At the ML-r2SCAN+U level, Ni₅GaKO₁₁ (Ibca, no. 73) (remark: without LO-TO splitting) shows a highest phonon wavenumber at q = 0 (without LO–TO splitting) of 725 cm^-1.
According to ML-r2SCAN+U, VMnO₄ (C2/m, no. 12) (remark: without LO-TO splitting) has a highest phonon wavenumber at q = 0 (without LO–TO splitting) of 945 cm^-1.